# Machine-learning estimates for real and hypothetical materials

At the ML-r2SCAN+rVV10 level, Cr2CsFrTe4 (P3_1) shows a mean lattice thermal conductivity with one isotope of each element at 300 K by the Boltzmann equation in r2SCAN of 0.65 W/(m K).
According to ML-hybrid DFT (HSE06), W2Sr3O9 (C2/c) (remark: without LO-TO splitting) has a top optical phonon of 926 cm-1.
According to ML-G0W0 with spin-orbit coupling, Li2TlBSbP (P-1) has an estimated band gap of 1.02 eV.
According to ML-DFT (r2SCAN), CoMnY2Ge2C (Cm) has a plasma frequency of 2.01 eV.
At the ML-DFT (r2SCAN) level, the (100) surface of MnSc2O4 (Fd-3m) shows an ionization energy of 4.30 eV.
According to ML-DFT (r2SCAN), PdMoLa2Ca7O14 (I-4) has a hole mass of 9.1 m_e.
At the ML-DFT (r2SCAN) level, IrLiCs3O4 (C2) shows a mean electron mass of 17.7 m_e.
At the ML-HSE06, on the structure from r2SCAN+U level, Mg8Be3CdO12 (R3) shows an electronic permittivity of 2.99.
According to ML-DFT (r2SCAN), W on AlSb(001) has an interface energy of 1.81 J/m².
According to ML-DFT (r2SCAN), Cd-doped Cu at 600 K has a free energy of segregation to grain boundaries of -0.50 eV.
At the ML-DFT (r2SCAN) level, Ti3Fe4IrN2 (R3m) shows an estimated band gap of 0.00 eV.
At the ML-r2SCAN+U+rVV10 level, the (001) surface of MnFeCl3 (C2/m) shows a surface energy of 0.11 J/m2.
At the ML-DFT (r2SCAN) level, the (02-1) surface of Bi2K4O9 (P-1) shows an ionization energy of 4.39 eV.
At the ML-r2SCAN+rVV10 level, PtK4P2S8 (P-1) shows a hole mass of 3.7 m_e.
According to ML-r2SCAN+rVV10, zinc indium sulfide (ZnIn2S4) (I-4) has a static permittivity of 9.0.
At the ML-hybrid DFT (HSE06) level, Zr2MnTl2Te6 (C2/m) shows an estimated band gap of 0.49 eV.